formula  symmetry  functional  reflectance at 650 nm [%]
La6Ga24Ir2Rh  C2/m  ML-DFT (r2SCAN)  60.7
Zr2PdZn  P4/mmm  ML-DFT (r2SCAN)  59.9
AuSb3Sc  P2_1/m  ML-r²SCAN+rVV10  61.4
ZrNbSnC  P-3m1  ML-DFT (r2SCAN)  48.1
Ni3Pt2Zn2  Immm  ML-DFT (r2SCAN)  65.7
Y6PtAl2  P-62m  ML-DFT (r2SCAN)  50.5
Y5Lu2Sb  I4/mcm  ML-DFT (r2SCAN)  54.2
LaMg2GaSn  I4mm  ML-DFT (r2SCAN)  54.2